ML estimates for real and hypothetical materials (not calculations)

compound & theory & remark & electron barrier [eV] \\
\hline
Ca$_{0.7}$Si$_{0.3}$O$_{1.3}$/GaN & ML-r²SCAN with hybrid band edges & a learned potential made the glass; this method failed a lab check & 2.09 \\
Y$_2$Zr$_2$O$_7$/SiGe & ML-r²SCAN with hybrid band edges & a learned potential made the glass; this method failed a lab check & 1.86 \\
SiO$_2$/SiGe$_3$ & ML-r²SCAN with hybrid band edges & a learned potential made the glass; this method failed a lab check & 3.95 \\
Er$_2$Ge$_2$O$_7$/4H-SiC & ML-r²SCAN with hybrid band edges & a learned potential made the glass; this method failed a lab check; 4f levels left out & 0.19 \\
Mg$_2$Ba$_2$O$_7$/1L-WS$_2$ & ML-r²SCAN with hybrid band edges & a learned potential made the glass; this method failed a lab check & 3.22 \\
Sm$_{0.8}$Al$_{0.2}$O$_{1.5}$/4H-SiC & ML-r²SCAN with hybrid band edges & a learned potential made the glass; this method failed a lab check; 4f levels left out & 0.16 \\
amorphous Al0.8Zr0.2O1.37N0.15 on 4H-SiC & ML-r²SCAN with hybrid band edges & a learned potential made the glass; this method failed a lab check & 0.90 \\
Ti$_{0.8}$Zn$_{0.2}$O$_{1.8}$/GaN & ML-r²SCAN with hybrid band edges & a learned potential made the glass; this method failed a lab check & 0.77 \\
Ga$_{0.9}$Al$_{0.1}$S$_{1.5}$/GaN & ML-r²SCAN with hybrid band edges & a learned potential made the glass; this method failed a lab check & 1.36 \\
Hf$_{0.8}$Sc$_{0.2}$O$_{1.9}$/4H-SiC & ML-r²SCAN with hybrid band edges & a learned potential made the glass; this method failed a lab check & 0.84 \\
amorphous Lu1O1.09N0.27 on monolayer MoS2 & ML-r²SCAN with hybrid band edges & a learned potential made the glass; this method failed a lab check & 2.71 \\
Ca$_{0.7}$Hf$_{0.3}$O$_{1.3}$/GaN & ML-r²SCAN with hybrid band edges & a learned potential made the glass; this method failed a lab check & 1.48 \\
Hf$_{0.6}$Sc$_{0.4}$O$_{1.8}$/1L-MoS$_2$ & ML-r²SCAN with hybrid band edges & a learned potential made the glass; this method failed a lab check & 2.54 \\
Tm$_{0.7}$Hf$_{0.3}$O$_{1.41}$N$_{0.16}$/GaN & ML-r²SCAN with hybrid band edges & a learned potential made the glass; this method failed a lab check; 4f levels left out & 1.49 \\
GaScO$_3$/GaN & ML-r²SCAN with hybrid band edges & a learned potential made the glass; this method failed a lab check & 1.18 \\
Sr$_{0.7}$Ga$_{0.3}$O$_{0.84}$N$_{0.21}$/4H-SiC & ML-r²SCAN with hybrid band edges & a learned potential made the glass; this method failed a lab check & -0.66 \\